compound & theory & remark & work of separation W$_{sep}$ [J m⁻²] \\
\hline
cubic LiCl(100) on top of cubic CdF$_2$(110) & ML-r2SCAN+rVV10 & this method failed a lab check & 0.69 \\